Estimated by a model fitted to DFT

crystal	space group	system	method	remark	result
monoclinic zirconia	P2₁/c, monoclinic	Cᵢ–S_O complex	estimated HSE06 hybrid DFT	shallow levels aren't counted	(6+/4+) CTL above the VBM 1.21 eV
α-alumina	R3̄c, rhombohedral	Hᵢ–Y_Al complex	ML-predicted HSE06 hybrid DFT	shallow levels aren't counted	(+/−) CTL above the VBM 5.42 eV
zircon-type hafnium silicate	-	Br_O–As_O complex	ML-predicted HSE06 hybrid DFT	shallow levels aren't counted	(3+/2+) CTL above the VBM 1.47 eV
wurtzite zinc oxide	-	V_O–Re_Zn complex	ML-predicted HSE06 hybrid DFT	shallow levels aren't counted	(4+/3+) CTL above the VBM 0.4 eV
alpha-quartz silica	P3₂21, trigonal	Hᵢ–Fe_Si complex	ML-estimated HSE06 hybrid DFT	shallow levels aren't counted	(+/0) CTL above the VBM 0.88 eV
wurtzite gallium nitride	P6₃mc, hexagonal	Beᵢ–O_N complex	ML-HSE06 hybrid DFT	shallow levels aren't counted	(3+/+) CTL above the VBM 2.56 eV
rutile germanium dioxide	P4₂/mnm, tetragonal	Naᵢ–As_O complex	surrogate HSE06 hybrid DFT	shallow levels aren't counted	(6+/4+) CTL above the VBM 0.55 eV
silicon-I	-	vanadium in an interstitial position complexed with C in an interstitial position	ML-estimated HSE06 hybrid DFT	shallow levels aren't counted	(0/−) CTL above the VBM 1.06 eV